At the ML-r²SCAN and r²SCAN+rVV10 level, monoclinic Si₂Se₃O (space group Cm) shows a static εr of 5.44. At the ML-r2SCAN meta-GGA level, a (110)-oriented tetragonal Cu₃Zn₂ surface (space group I4₁22) shows a ΔE_S* (r2SCAN) of -1.42 eV.